Crystal & Functional & Result \\
\hline
cubic Ca$_3$BiN(100) on M-LiTa$_3$O$_8$(010) & ML-r2SCAN+rVV10 with HSE06 band edges & hole barrier from Ca$_3$BiN into LiTa$_3$O$_8$ 4.60 eV \\
hexagonal PbI₂(0001) [4H polytype]/tetragonal Cu₂ZnGeS₄(110) stack, fit 2 & ML-r2SCAN+rVV10 with HSE06 band edges & hole barrier from PbI$_2$ into Cu$_2$ZnGeS$_4$ -0.65 eV \\
hexagonal CuScO$_2$(11$\bar{2}$0) on cubic ScNiSb(110), lattice match 2 & ML-r2SCAN+rVV10 with HSE06 band edges & hole barrier from CuScO$_2$ into ScNiSb -2.14 eV \\
Pbam Bi2Al4O9(010) on I41/a CaMoO4(112) & ML-r2SCAN+rVV10 with HSE06 band edges & hole barrier from Bi$_2$Al$_4$O$_9$ into CaMoO$_4$ 1.26 eV \\